Formula & Space group & System & Functional & Remark & Result \\
\hline
TlErS$_{2}$(0001) (R-3m) on top of LaCuOSe(100) (P4/nmm) & - & - & ML-r2SCAN+rVV10 with HSE06 band edges & 4f levels left out & conduction band offset of TlErS$_{2}$ with respect to LaCuOSe -0.63 eV \\
hexagonal In$_{6}$AgZn$_{2}$ & P-62m & - & ML-r2SCAN meta-GGA & - & universal anisotropy factor A$_{U}$ 0.57 \\
orthorhombic Zn$_{4}$GaSb$_{9}$Te$_{4}$Se$_{10}$S$_{6}$ & Pmm2 & at 300 kelvin & ML-r2SCAN meta-GGA & - & κ-weighted median phonon relaxation time 14.2 ps \\
monoclinic KBiSnS$_{4}$ & P2$_{1}$/c & - & ML-r2SCAN+rVV10 & - & Poisson ratio 0.266 \\
rhombohedral MgZr$_{4}$Se$_{8}$ & R-3m & - & ML-r2SCAN+rVV10 & - & density of states at the Fermi level 0.363 per eV per atom \\
tetragonal KMnP & P4/nmm & - & ML-r2SCAN meta-GGA & - & separation of the two highest valence bands in the VBM spin channel 0.001 eV \\
Y2In on Si(001), with segregated Li & - & - & ML-r2SCAN with HSE06 band edges & this method failed a lab check & p-type SBH 0.96 eV \\
triclinic Lu$_{16}$Bi$_{15}$CoO$_{48}$ & P1 & - & ML-r2SCAN meta-GGA & - & energy gain of the FM state over the most stable alternative spin configuration 0 meV per magnetic atom \\